ZnTiO3 (Pnma) by ML-r2SCAN => ion-clamped dielectric constant (r²SCAN) 6.19